Values estimated by a neural network:

When Sr3SbAs (P21/c) is calculated with ML-DFT-HSE06, the predicted band gap E_g is 1.30 eV.
We ran ML-DFT-HSE06 on Ag2PbO4 (Fddd) and found that its predicted band gap E_g is 0.23 eV.
We ran ML-DFT-HSE06 on Ni3RuSn (P-1) and found that its predicted band gap E_g is 0.00 eV.
We ran ML-DFT-HSE06 on Ba2Nb2Se3O12 (Cm) and found that its predicted band gap E_g is 3.43 eV.
When In2GeTe4 (P4/nmm) is calculated with ML-DFT-HSE06, the predicted band gap E_g is 0.48 eV.
We ran ML-DFT-HSE06 on S4At2O15 (P1) and found that its predicted band gap E_g is 3.64 eV.
We ran ML-DFT-HSE06 on SrGa2Sb2 (P6222) and found that its predicted band gap E_g is 0.35 eV.
We ran ML-DFT-HSE06 on CaPu2Cl6 (P21/c) and found that its predicted band gap E_g is 1.56 eV.
When GeV4Se4S4 (F-43m) is calculated with ML-DFT-HSE06, the predicted band gap E_g is 0.76 eV.
When Ca7Cu8NiO16 (Fmm2) is calculated with ML-DFT-HSE06, the predicted band gap E_g is 2.61 eV.
When Zn12FeGe4As7S11 (Pnna) is calculated with ML-DFT-HSE06, the predicted band gap E_g is 1.48 eV.
We ran ML-G0W0@HSE06 with spin-orbit coupling on Ca2Ge (Fm-3m) and found that its predicted band gap E_g is 1.10 eV.
When Ba2AlN (Cmcm) is calculated with ML-DFT-HSE06, the predicted band gap E_g is 0.00 eV.
When K3IrH6 (Fm-3m) is calculated with ML-DFT-HSE06, the predicted band gap E_g is 4.57 eV.
When Zn6CdHgS8 (R3m) is calculated with ML-DFT-HSE06, the predicted band gap E_g is 2.30 eV.
When N3O (Cmc21) is calculated with ML-HSE06+D3, the predicted band gap E_g is 4.87 eV.
We ran ML-HSE06 with spin-orbit coupling on Cd3(AsO4)2 (R-3m) and found that its predicted band gap E_g is 3.25 eV.
We ran an ML model of an optimally tuned hybrid with spin-orbit coupling on MgZn3Se4 (P-43m) and found that its predicted band gap E_g is 3.13 eV.
We ran ML-DFT-HSE06 on C14H16N2O2 (P21) and found that its predicted band gap E_g is 4.23 eV.
When Ba7Mg14Ge2Au14N29 (P1) is calculated with ML-G0W0 with spin-orbit coupling, the predicted band gap E_g is 0.95 eV.
We ran ML-DFT-HSE06 on BaSrBe4N4 (P21) and found that its predicted band gap E_g is 2.74 eV.
We ran ML-HSE06 with spin-orbit coupling on Zr7Ni3Bi2TeS2 (P21/m) and found that its predicted band gap E_g is 0.00 eV.
We ran ML-DFT-HSE06 on SrFeSb (Pnma) and found that its predicted band gap E_g is 0.47 eV.
We ran ML-DFT-HSE06 on Ca2HfSnN4 (P2/m) and found that its predicted band gap E_g is 2.14 eV.
We ran ML-DFT-HSE06 on RaAgScS3 (P21/m) and found that its predicted band gap E_g is 1.78 eV.
When KHF2 (I4/mcm) is calculated with ML-DFT-HSE06, the predicted band gap E_g is 9.68 eV.
When CuCoTe2 (R-3m) is calculated with ML-DFT-HSE06, the predicted band gap E_g is 0.00 eV.
When Rb2IBr3 (Ibam) is calculated with ML-DFT-HSE06, the predicted band gap E_g is 3.00 eV.
When C16H12CdN10S2 (P-1) is calculated with ML-DFT-HSE06, the predicted band gap E_g is 3.81 eV.
We ran ML-DD-r2SCANH on NiV2O6 (C2/m) and found that its predicted band gap E_g is 3.57 eV.
When K2WMo2O10 (P212121) is calculated with ML-DD-RSH-CAM with spin-orbit coupling, the predicted band gap E_g is 6.27 eV.
When KRbIn2As3 (C2/m) is calculated with an ML model of an optimally tuned hybrid with spin-orbit coupling, the predicted band gap E_g is 1.15 eV.